Output of a DFT surrogate for real and hypothetical materials (not simulated directly):

Ti2P (space group P42/mnm), P vacancy migration, path: the easiest / ML-r2SCAN on a learned potential's paths / migration energy: 2.10 eV
CsThSe2F (space group P21/m), Cs_i diffusion, ion charge: 1, path: the easiest / ML-HSE06 on a learned potential's paths / migration energy: 0.17 eV
Nb3Mn8Ir (space group P3m1), Ir migration by the vacancy mechanism, path: the easiest / ML-r2SCAN on a learned potential's paths / migration energy: 2.64 eV
TiGe7O16 (space group Immm), O migration by the vacancy mechanism, charge: -2, path: the easiest / ML-HSE06 on a learned potential's paths / migration energy: 1.46 eV
Ti4Ni2N (space group Fd-3m), N vacancy migration, path: the easiest / ML-r2SCAN on a learned potential's paths / migration energy: 3.39 eV
anti-ReO3-type Na3N, Na vacancy migration, ion charge: 1, path: the easiest / ML-r2SCAN on a learned potential's paths / migration energy: 0.11 eV
ScNbO4 (space group I41/a), Sc migration by the vacancy mechanism, charge: 3, path: the easiest / ML-r2SCAN on a learned potential's paths / migration energy: 2.62 eV
Rb2CrO3 (space group Cmce), Rb migration by the interstitial mechanism, charge: 3, path: the easiest / ML-HSE06 on a learned potential's paths / migration energy: 0.22 eV
Ag3Al2F9 (space group R-3c), F vacancy migration, ion charge: -1, path: the easiest / ML-r2SCAN on a learned potential's paths / migration energy: 0.15 eV
BeCO3 (space group P4122), Be migration by the vacancy mechanism, charge: 3, path: the easiest / ML-HSE06 on a learned potential's paths / migration energy: 1.26 eV
GdSiO3 (space group Pnma), O migration by the interstitial mechanism, charge: -2, path: the easiest / ML-HSE06 on a learned potential's paths / migration energy: 0.45 eV
Ba2Sr2HfO6 (space group P1), O vacancy migration, ion charge: 2, path: the easiest / ML-r2SCAN on a learned potential's paths / migration energy: 0.60 eV
LaY3Sb4Te9Se3 (space group Cm), Se_i diffusion, path: the easiest / ML-HSE06 on a learned potential's paths / migration energy: 0.61 eV
AlNbO4 (space group C2/m), Al vacancy migration, ion charge: 3, path: the easiest / ML-r2SCAN on a learned potential's paths / migration energy: 1.86 eV
BiOS (space group P4/nmm), O vacancy migration, path: the easiest / ML-r2SCAN on a learned potential's paths / migration energy: 0.37 eV
BaTi2O5 (space group Pnma), O vacancy migration, ion charge: -2, path: the easiest / ML-r2SCAN on a learned potential's paths / migration energy: 0.61 eV
TlBeCrS3 (space group Cmcm), S migration by the vacancy mechanism, charge: -2, path: the easiest / ML-r2SCAN+rVV10 on a learned potential's paths / migration energy: 1.06 eV
Ag (space group Fm-3m), Ag migration by the interstitial mechanism, path: the easiest / ML-r2SCAN on a learned potential's paths / migration energy: 0.04 eV
Ba3Y2MoO9 (space group C2/c), Y vacancy migration, ion charge: 1, path: the easiest / ML-HSE06 on a learned potential's paths / migration energy: 2.48 eV
Bi3As21Pd35Pt5 (space group R-3m), Pd migration by the interstitial mechanism, path: the easiest / ML-r2SCAN on a learned potential's paths / migration energy: 0.67 eV
SrSi4O9 (space group C2), Si vacancy migration, ion charge: 2, path: the easiest / ML-HSE06 on a learned potential's paths / migration energy: 1.97 eV
Y2MoO6 (space group P21/c), Y vacancy migration, ion charge: 3, path: the easiest / ML-r2SCAN on a learned potential's paths / migration energy: 1.82 eV
Sn3Bi2P6 (space group R-3m), P_i diffusion, path: the easiest / ML-r2SCAN+rVV10 on a learned potential's paths / migration energy: 0.82 eV
VO2 (space group Pnma), O vacancy migration, path: the easiest / ML-r2SCAN+U on a learned potential's paths / migration energy: 0.41 eV